These calculated values have been blurred a little, so none is exact.

According to approximate DFT (r2SCAN), the (1+/2−) charge transition level above the VBM for a V_{In}-Ti_{In} pair in bixbyite indium oxide (remark: the host may rearrange around Ti_In–v_In(+1)) equals 0.98 eV.
Property: (0/1−) charge transition level above the VBM; system: a Si_{B} center in h-boron nitride (#194); approximate DFT (r2SCAN) value: about 4.0 eV.
The table lists the approximate hybrid DFT (HSE06) (2+/1+) charge transition level above the VBM for a Sn_{Ga}-Li_{Ga} pair in monoclinic gallium oxide as 0.9 eV.
The approximate hybrid DFT (HSE06) result for the (1+/0) charge transition level above the VBM of a Ta_{Hf}-Al_{Hf} pair in monoclinic HZO (#7, ordered alloy structure) is 0.52 eV.
With exchange and correlation described by approximate hybrid DFT (HSE06), the (2−/4−) charge transition level above the VBM for interstitial O next to interstitial O in β-Si3N4 (P63/m) (remark: O_i–O_i(-4) may not be converged; O_i–O_i can rearrange into a lower defect) is 3.90 eV.
The predicted (2+/1+) charge transition level above the VBM for an O_{i}-Ge_{Si} pair in alpha-quartz silica, using approximate PBE0, is about 0.5 eV.
Our approximate DFT (r2SCAN) estimate of the (1+/3−) charge transition level above the VBM for a V_{Ti}-Nb_{Ti} pair in tetragonal strontium titanate (#140) (remark: sensitive to the host's soft mode; the perfect host can distort, which the reference lacks; the host may rearrange around Nb_Ti–v_Ti(+1); Nb_Ti–v_Ti can rearrange into a lower defect) is 0.4 eV.
With the approximate hybrid DFT (HSE06) functional, the (6+/4+) charge transition level above the VBM for a N_{O}-As_{Ge} pair in rutile germanium dioxide (#136) (remark: As_Ge–N_O(+6) may not be converged; As_Ge–N_O(+4) has rearranged away from the named sites; As_Ge–N_O(+4) may not be converged; the host may rearrange around As_Ge–N_O(+6)) works out to about 0.06 eV.
The (4+/3+) charge transition level above the VBM for a C_{O} center in monoclinic hafnium oxide (#14), according to approximate hybrid DFT (HSE06), is 2.89 eV.
Here the (2−/3−) charge transition level above the VBM for Lu on Hf's site next to Ti on Hf's site in monoclinic HfO2 (P21/c) is given by approximate DFT (r2SCAN) as 4.2 eV.
Evaluating the (1+/0) charge transition level above the VBM for B on Si's site in alpha-quartz SiO2 (P3221) with approximate hybrid DFT (HSE06) gives 0.1 eV.
Q: What is the approximate PBE0 (0/2−) charge transition level above the VBM for Ca on La's site next to Mg on Al's site in rhombohedral LaAlO3 (R-3c)? A: 0.9 eV.
The (4+/3+) charge transition level above the VBM for a W_{In}-Hf_{In} pair in monoclinic IGZO (#10, ordered alloy structure) (remark: Hf_In–W_In(+4) may not be converged), according to approximate PBE0, is 2.56 eV.
For the (1+/0) charge transition level above the VBM of In on Ga's site next to Zn on Ga's site in beta-Ga2O3 (C2/m), approximate PBE0 yields about 0.8 eV.
